According to ML-r2SCAN meta-GGA, the (114) surface of TeCoN (Pnma) has a surface energy of 0.25 J/m2.
At the ML model of a learned potential level, a-Al25Sc9.4Si2.3Ti2.3O60.9 shows a density of 3.14 g/cm³.
According to ML-RPBE, the (001) surface of LuFe2Bi2 (I4/mmm) has an adsorption energy of C by RPBE of 3.27 eV.
At the ML-r2SCAN+rVV10 with HSE06 band edges level, single-layer WSSe (Se side down) contacted by CoSi2 (110) (remark: this method failed a lab check) shows an electron barrier of 1.10 eV.
According to ML-r2SCAN meta-GGA, the (100) surface of Dy2Mn3Ge4 (P21/c) has a work function of 4.33 eV.
At the ML-r2SCAN+rVV10 with HSE06 band edges level, single-layer BiOCl contacted by Ca2N (remark: this method failed a lab check) shows an electron barrier of -0.35 eV.
According to ML-HSE06 hybrid DFT, TaNiNbS4 (Imma) has a predicted band gap of 0.00 eV.
At the ML-r2SCAN+rVV10 level, amorphous Ta58Lu22Nb20 oxide (remark: a learned potential made the glass) shows a density of 7.25 g/cm³.